Surrogate-model predictions

* Pm-3m LaPb3(111) on Fm-3m Na2S(111): ML-r2SCAN+rVV10 (remark: this method failed a lab check: work of separation) work of separation 0.35 J/m²
* Ca(001) on Al2SiO5(001) (andalusite structure): ML-r2SCAN+rVV10 (remark: this method failed a lab check: a work of adhesion's change between two substrates) work of separation 1.76 J/m²
* NbGa₃(112)/ZrB₁₂(100) interface: ML-r2SCAN+rVV10 work of separation 3.26 J/m²
* Fm-3m TaN(100) on Pm-3m YMg(110): ML-r2SCAN+rVV10 work of separation 2.51 J/m²